| crystal | symmetry | theory | energy distance from the lowest conduction band to the next [eV] |
|---|---|---|---|
| Sn3S5 | C2/m | ML-r2SCAN+rVV10 | 0.52 |
| Rb3BaMg2H9 | P-3m1 | ML-r2SCAN | 0.85 |
| C7H12Cl3NO4S | P-1 | ML-r2SCAN+rVV10 | 0.07 |
| C12H16K2N12O16Zn | C2/m | ML-r2SCAN+rVV10 | 0.05 |
| Cs2CaV4O12 | P4/mmm | ML-r2SCAN | 0.03 |
| Li2TlGaO4 | I-42m | ML-r2SCAN | 4.47 |
| Fr2Be4GaAg6F19 | Cm | ML-r2SCAN | 2.36 |
| K2SrMg(NO4)2 | P21/c | ML-r2SCAN | 0.05 |
| RbNa2Ni2F7 | I4/mmm | ML-r2SCAN | 0.09 |
| InSb3O6 | R-3 | ML-r2SCAN+rVV10 | 0.29 |
| Mg28H40ZnO2As2 | P-1 | ML-r2SCAN+rVV10 | 0.17 |
| Ag2MgGeS4 | P2/c | ML-r2SCAN | 0.85 |